Machine-learning estimates for possibly hypothetical materials

Formula, Space group, Functional, Result
Ge0.875Sn0.125/In0.25Al0.75As0.4375Sb0.5625 on Ge(110), -, ML-HSE06 + spin-orbit coupling, predicted band gap Eg of the second layer 0.76 eV
RbHSi2O5, #62, ML-HSE06, reflectance in the transparent region below the gap 0.0415
La3Sc2Co8Pt10Au, #8, ML-r2SCAN, D(EF) 0.530 per eV per atom
Sc2Se2S, Immm, ML-r2SCAN+rVV10, stiffness coefficient c33 101 GPa